ML estimates for real and hypothetical materials (not simulated directly):

WEr3N3 (P-4m2, No. 115) / ML-r²SCAN, from the Fermi surface / direction-averaged plasma frequency 2.94 eV
SrLa4N5 (Immm) / ML-r²SCAN, from the Fermi surface / direction-averaged plasma frequency 2.07 eV
Al12RhY4 (Im-3m, No. 229) / ML-DFT-r2SCAN / plasma frequency 3.45 eV
CuCr7 (Fm-3m, No. 225) / an ML model of the bands' velocities (r²SCAN, with PBEsol's spin-orbit correction) / r2SCAN plasma frequency 2.86 eV
SrCu2Al2 (P4/nmm) / ML-DFT-r2SCAN / plasma frequency 5.36 eV
MgSn2Ir3Pd6 (I4/mmm) / ML-DFT-r2SCAN / plasma frequency 3.72 eV
BiLa6Sb2Se3 (C2/m, No. 12) / ML-r²SCAN+rVV10 / plasma frequency 3.25 eV
Ni9CeGe4 (I4/mcm, No. 140) / ML-DFT-r2SCAN / plasma frequency 2.25 eV
Sn3GaIr4La2 (P-4m2, No. 115) / ML-DFT-r2SCAN / plasma frequency 3.52 eV
WTa3Te2S6 (Imm2, No. 44) / ML-r²SCAN+rVV10 / plasma frequency 1.84 eV
Y3Hf3CoTe2 (P-62m) / ML-DFT-r2SCAN / plasma frequency 2.59 eV
CuZrP (I4/mmm, No. 139) / ML-DFT-r2SCAN / plasma frequency 4.18 eV
Ca2Ni2GeSb3Pt2 (C2/m) / ML-DFT-r2SCAN / plasma frequency 3.95 eV
Ce2CaN3 (C2/m, No. 12) / ML-DFT-r2SCAN / plasma frequency 1.15 eV
AuSr2Ba (R-3m, No. 166) / ML-DFT-r2SCAN / plasma frequency 2.34 eV
RhCu3Te6 (R3, No. 146) / ML-DFT-r2SCAN / plasma frequency 2.96 eV
Sr2Ca2CoAg8Ge6Pd (I-4m2, No. 119) / ML-DFT-r2SCAN / plasma frequency 3.43 eV
Cu4Pd3Se (I4/mmm, No. 139) / ML-DFT-r2SCAN / plasma frequency 3.90 eV
SnIn3Ru3 (R-3m, No. 166) / ML-DFT-r2SCAN / plasma frequency 3.40 eV
InMnTa6 (Pm-3, No. 200) / ML-DFT-r2SCAN / plasma frequency 3.00 eV
VGaTe4 (P2/m, No. 10) / ML-r²SCAN+rVV10 / plasma frequency 2.34 eV
Ru4Pd4FeMnSc2 (R-3m, No. 166) / ML-DFT-r2SCAN / plasma frequency 3.07 eV
Sc5Rh6Al (Immm) / ML-DFT-r2SCAN / plasma frequency 3.10 eV
omega-Al7Cu2Fe / ML-DFT-r2SCAN / plasma frequency 2.80 eV
Lu2PtGe6 (C2/m) / ML-DFT-r2SCAN / plasma frequency 3.30 eV
Nb14CrPt (P4/mmm) / ML-DFT-r2SCAN / plasma frequency 5.47 eV
InFeMn7Nb3 (P3m1, No. 156) / ML-DFT-r2SCAN / plasma frequency 1.19 eV
SrLi2Nb6GaS8 (I-42m) / ML-DFT-r2SCAN / plasma frequency 2.06 eV
YZn2O5 (Cmcm, No. 63) / ML-r²SCAN+U / plasma frequency 1.85 eV
V4Nb3Zr2 (P2_1/c, No. 14) / ML-DFT-r2SCAN / plasma frequency 2.04 eV
NiRh2Tb (Pmma, No. 51) / ML-DFT-r2SCAN / plasma frequency 4.09 eV
SrPt3O4 (Pm-3n) / ML-DFT-r2SCAN / plasma frequency 1.64 eV